crystal; theory; remark; average atomic coordination
amorphous As41Ge32Se27; ML-r²SCAN+rVV10; a learned potential made the glass; 3.1